At the ML-r2SCAN with HSE06 band edges level, Se$_{As}$ in Na$_{3}$As in Fm-3m (in the growth that favours it most) (remark: further charges may be stable) shows a formation energy with Fermi level at valence band top (charge +1) of -0.57 eV.

At the ML-r2SCAN with HSE06 band edges level, I$_{Se}$ in RuMo$_{2}$Se$_{4}$ in P-1 (in the growth that favours it most) (remark: further charges may be stable) shows a formation energy with Fermi level at valence band top (charge +1) of 0.37 eV.

According to ML-r2SCAN with HSE06 band edges, Si$_{Ga}$ in ordered Ga$_{0.5}$Al$_{1.5}$O$_{3}$ in R-3 (in the growth that favours it most) (remark: further charges may be stable) has a formation energy with Fermi level at valence band top (charge +1) of -2.90 eV.

At the ML-r2SCAN with HSE06 band edges level, P$_{In}$ in ordered Ga$_{0.75}$In$_{0.25}$P in P-43m (in the growth that favours it most) (remark: further charges may be stable) shows a formation energy with Fermi level at valence band top (charge +1) of 0.76 eV.